# Machine-learning estimates for known or invented materials (not first-principles results)

Calculations on Y2CuSnO6 (P21/m) (at 300 K) with ML-r2SCAN meta-GGA yield a phonon thermal conductivity (κph) of 4.2 W m-1 K-1.
With ML-r2SCAN meta-GGA, we obtain for orthorhombic CsNO3 (Pnma) a gap to the next-higher conduction band of 0.00 eV.
Calculations on monoclinic Na2Ba2CeSe5 (C2/m) with ML-r²SCAN+rVV10 shifted to the HSE06 gap yield a photovoltaic efficiency limit of a 0.5 μm film from direct optical transitions of 18.1 %.
With ML-r2SCAN meta-GGA, we obtain for tetragonal ZrZnPt (I4/mmm) an elastic constant C12 of 142 GPa.